Values estimated by a neural network (not first-principles results).

Within ML-r2SCAN, non-crystalline Ge–As–Se (28 at.% Ge, 46 at.% As and 26 at.% Se) (remark: a learned potential made the glass) is found to have a static dielectric constant ε_0 of 15.8.